# Neural-network predictions for known or invented materials (not first-principles results)

ML-r2SCAN meta-GGA run on CaHf2C2O(001) surface (space group P4/nmm, #129) finished: work function = 1.6 eV
ML-r²SCAN+rVV10 run on C9H8Cl3NO2 (space group P-1) finished: hole mass = 8 m_e
an ML model of a learned potential run on amorphous Al56Si22Sc14Mg8 oxynitride with 13% N finished: density = 3.0 g/cm³
ML-PBEsol + SOC run on Y2HfTi2N4 (space group I4/m, #87) finished: phonon-limited resistivity at 300 K = 38 μΩ cm
ML-r²SCAN with HSE06's shift run on amorphous B76Te15Si9 oxide (remark: a learned potential made the glass; this method failed a lab check) finished: estimated Tauc gap = 4.7 eV
ML-r²SCAN+rVV10 run on amorphous In0.14Ge0.2Sb0.18Se0.48 (remark: a learned potential made the glass) finished: formation energy = -0.2 eV/atom
ML-r²SCAN+rVV10 with HSE06 band edges run on K(110)/MgF2(100) (rutile type) interface finished: electron barrier = 0.9 eV
ML-r²SCAN on a learned potential's paths run on PdHf7O16 (space group Cc, #9), V(O) migration, ion charge: -2, path: the easiest finished: migration barrier = 0.9 eV